Estimates for ideal, clean interfaces

monoclinic Ni₃Sn₄(201̄) on CsCl-type TiRe(110) by ML-r2SCAN+rVV10 -> interface separation energy 3.5 J m⁻²
NaCl-type GdSb(100) on cubic LaSe(100) by ML-r2SCAN+rVV10 -> interface separation energy 1.54 J m⁻²
L12-ordered CuAu₃(111) on rhombohedral CdCl₂(0001) by ML-r2SCAN+rVV10 (remark: this method failed a lab check: work of separation) -> interface separation energy 0.36 J m⁻²
hexagonal Ti₃Se₄(101̄0) on D03-ordered Fe₃Al(111) by ML-r2SCAN+rVV10 -> interface separation energy 1.88 J m⁻²
cubic HoTl(111) on hexagonal HfB₂(112̄0) by ML-r2SCAN+rVV10 -> interface separation energy 3.07 J m⁻²
cubic LaNi₂(110) on 3C-Ag(110) by ML-r2SCAN+rVV10 -> interface separation energy 2.21 J m⁻²
NbSi₂(0001) covered by Au(111) by ML-r2SCAN+rVV10 (remark: this method has passed no lab check, and failed one on pairs that react) -> work of interfacial separation per unit area 2.68 J m⁻²
tetragonal TaRu(101) on cubic LuMg(100) by ML-r2SCAN+rVV10 -> interface separation energy 3.22 J m⁻²
Pm-3m NdB6(111) on Fm-3m NdSe(100) by ML-r2SCAN+rVV10 -> interface separation energy 1.3 J m⁻²
orthorhombic RbO(011) on tetragonal AgAlSe₂(103) by ML-r2SCAN+rVV10 -> interface separation energy 0.4 J m⁻²
cubic VN(100) on cubic LiZn(110) by ML-r2SCAN+rVV10 -> interface separation energy 1.54 J m⁻²
Pm-3m FeCo(110) on Pm-3m LuMg(100) by ML-r2SCAN+rVV10 -> interface separation energy 3.41 J m⁻²
hexagonal NbSe₂(0001) on tetragonal CuAlS₂(101) by ML-r2SCAN+rVV10 (remark: this method failed a lab check: work of separation) -> interface separation energy 0.35 J m⁻²
orthorhombic Zr₃AlN(021) on tetragonal Nb₃B₂(100) by ML-r2SCAN+rVV10 -> interface separation energy 4.32 J m⁻²
cubic Pd₃Sn(100) on cubic ZnS(100) by ML-r2SCAN+rVV10 (remark: this method failed a lab check: work of separation) -> interface separation energy 1.68 J m⁻²
TiSi₂(021) [Cmcm] on hexagonal Co(101̄0) by ML-r2SCAN+rVV10 -> interface separation energy 3.55 J m⁻²
P63/mmc Dy(10-10) on I4/m Hf5Te4(110) by ML-r2SCAN+rVV10 -> interface separation energy 1.69 J m⁻²
rhombohedral MoS₂(0001) on rhombohedral Sr₂NI(0001) by ML-r2SCAN+rVV10 -> interface separation energy 0.16 J m⁻²
B1 HoN(100) on rhombohedral RhF₃(101̄4) by ML-r2SCAN+rVV10 -> interface separation energy 2.78 J m⁻²
trigonal Ni₂In₃(011̄1) on marcasite-type NiSb₂(101) by ML-r2SCAN+rVV10 -> interface separation energy 1.64 J m⁻²
cubic NiMnSb(111) on trigonal Sb₂Te(0001) by ML-r2SCAN+rVV10 -> interface separation energy 1.66 J m⁻²
orthorhombic Pd₂B(110) on cubic V₃Sb(111) by ML-r2SCAN+rVV10 -> interface separation energy 3.42 J m⁻²
tetragonal WSi₂(001) on tetragonal KAlF₄(001) by ML-r2SCAN+rVV10 (remark: this method failed a lab check: work of separation) -> interface separation energy 0.17 J m⁻²
cubic NbC(100) on tetragonal TaTe₄(110) by ML-r2SCAN+rVV10 -> interface separation energy 0.54 J m⁻²